Estimates from a network trained on simulations (not calculations)

Calculations on CaB4 [P4/mbm] with ML-r2SCAN meta-GGA yield a bulk resistivity at room temperature of 25.9 μΩ cm.
With ML-r2SCAN meta-GGA, we obtain for intermetallic Pd2ZrTa [Fm-3m] a bulk resistivity at room temperature of 52 μΩ cm.
Calculations on intermetallic YAu4Al2 [I4/mmm] with ML-r2SCAN meta-GGA yield a bulk resistivity at room temperature of 19.8 μΩ cm.
With ML-r2SCAN meta-GGA, we obtain for NdPd10Pt2Sb3 [I4/m] a bulk resistivity at room temperature of 27.1 μΩ cm.
With ML-r2SCAN meta-GGA, we obtain for MnCu2Pt6Rh [Fm-3m] a bulk resistivity at room temperature of 17.9 μΩ cm.
With ML-r2SCAN meta-GGA, we obtain for Ge6Ho3N7Sr6Zr4 [P63mc] a bulk resistivity at room temperature of 65 μΩ cm.
Calculations on intermetallic La3YRu2 [C2/m] with ML-r2SCAN meta-GGA yield a bulk resistivity at room temperature of 90 μΩ cm.
With ML-r2SCAN meta-GGA, we obtain for CGe3Tb5 [P63/mcm] a bulk resistivity at room temperature of 219 μΩ cm.
Calculations on zinc manganese nitride (ZnMn10N8) [C2/m] with ML-r2SCAN meta-GGA yield a bulk resistivity at room temperature of 99 μΩ cm.
With ML-r2SCAN meta-GGA, we obtain for tungsten molybdenum nickel boride (WMoNiB2) [Imm2] a bulk resistivity at room temperature of 22.9 μΩ cm.
Calculations on CuGe2Sb [Pmmn] with ML-r2SCAN meta-GGA yield a bulk resistivity at room temperature of 25.0 μΩ cm.
Calculations on intermetallic Ho4Mn5Co9 [R-3m] with ML-r2SCAN meta-GGA yield a bulk resistivity at room temperature of 69 μΩ cm.
With ML-r2SCAN meta-GGA, we obtain for holmium iridium germanide (Ho4Ir7Ge6) [Im-3m] a bulk resistivity at room temperature of 43.9 μΩ cm.
With ML-DFT (PBEsol), we obtain for In6NbNi3Pd2Y6 [P-62m] a bulk resistivity at room temperature of 69 μΩ cm.
With ML-r2SCAN meta-GGA, we obtain for scandium platinum silicide (Sc5Pt4Si6) [Immm] a bulk resistivity at room temperature of 57 μΩ cm.
With ML-DFT (PBEsol), we obtain for intermetallic ScPd2Ag [Fm-3m] a bulk resistivity at room temperature of 8.6 μΩ cm.
Calculations on BC8Cs [P63/mmc] with ML-r2SCAN meta-GGA yield a bulk resistivity at room temperature of 10.9 μΩ cm.
Calculations on intermetallic V3Cr2Ga3W2 [P-1] with ML-r2SCAN meta-GGA yield a bulk resistivity at room temperature of 81 μΩ cm.
Calculations on CSi2Y6 [P-62m] with ML-r2SCAN meta-GGA yield a bulk resistivity at room temperature of 121 μΩ cm.
With ML-r2SCAN meta-GGA, we obtain for intermetallic Sc2AgGa [Fm-3m] a bulk resistivity at room temperature of 41.3 μΩ cm.
With ML-DFT (PBEsol), we obtain for iron palladium silicide (Fe2PdSi) [F-43m] a bulk resistivity at room temperature of 14.6 μΩ cm.
With ML-r2SCAN meta-GGA, we obtain for intermetallic Zr3Ti8Co7Ni12 [Cmcm] a bulk resistivity at room temperature of 63 μΩ cm.
Calculations on HfNi9SbPt2 [P-3m1] with ML-DFT (PBEsol) yield a bulk resistivity at room temperature of 25.0 μΩ cm.
Calculations on lanthanum arsenide (LaAs2) [I41/amd] with ML-DFT (PBEsol) yield a bulk resistivity at room temperature of 44.0 μΩ cm.